Rough figures, taken from calculations and perturbed at random.

Estimated Gibbs free energy of grain boundary segregation for Ge solute in Ag at 700 K (approximate r²SCAN): about -0.12 eV.
Here the Gibbs free energy of grain boundary segregation for Sr solute in hcp Co at 800 K is given by approximate r²SCAN as about -1.87 eV.
Going by approximate r²SCAN, the Gibbs free energy of grain boundary segregation for O in Au at 550 K should be -0.5 eV.
Our approximate r²SCAN estimate of the Gibbs free energy of grain boundary segregation for Se solute in Mo at 750 K is -1.6 eV.
The Gibbs free energy of grain boundary segregation that approximate r²SCAN assigns to Cd solute in Rh at 700 K is -0.64 eV.
Density functional theory with approximate r²SCAN puts the Gibbs free energy of grain boundary segregation for Si solute in Al at 650 K at -0.22 eV.
